Machine-learning estimates, not calculations

Within ML-predicted r2SCAN+rVV10, Pm-3m VRh3(100) on Pm-3m ErMg(111) is found to have a work of separation W_sep of 4 J/m².
Within ML-predicted r2SCAN+rVV10, tetragonal Cu₂HgGeS₄ (001) deposited on cubic GaAs (100) is found to have a work of separation W_sep of 1.1 J/m².